Machine-learning estimates, not calculations

Q: What does ML-estimated r2SCAN+rVV10 give for cubic YP(100)/cubic Cs$_{2}$SnCl$_{6}$(110) (remark: this method failed a lab check: work of separation)?
A: The interfacial work of separation is 0.4 J/m2.

Q: What does ML-estimated r2SCAN+rVV10 give for MAX-phase Ti$_{2}$GaN(0001)/CsCl-type NdHg(110)?
A: The interfacial work of separation is 2.8 J/m2.